YRh₃Zn₂ [P6/mmm] by ML-r2SCAN => 11 component of the elastic stiffness tensor in Voigt notation 236 GPa
Si₂CN₄(100) with a lead sulfide (100) overlayer by ML-r²SCAN+rVV10 => interfacial dipole energy -1.30 eV
AuZn₂Al₈ [C2/m] by ML-r2SCAN => density of electronic states at ε_F 0.311 per eV per atom
Ir₂V₃Ga₄Ge [P4̄m2] by ML-r2SCAN => average acoustic velocity 2.85 km/s
Li2TcClI5 [I4mm] by ML-r2SCAN => cohesion energy calculated with SO coupling 2.64 eV atom⁻¹
In₄Cu₃Sn₃B₅O₂₁ [P2₁2₁2₁] by ML-r2SCAN => m*_DOS (electrons) 0.41 m₀
CaCrF₆ [Fm3̄m] by ML-r²SCAN+U => maximum local magnetic moment 1.71 Bohr magnetons
Ba₁₁Zn₈Ag₁₁Pt₂₄ [R3m] by ML-r2SCAN => absorption cross section per particle volume (C_abs/V) for a small sphere immersed in water, 400 to 700 nm 18.5 μm²/μm³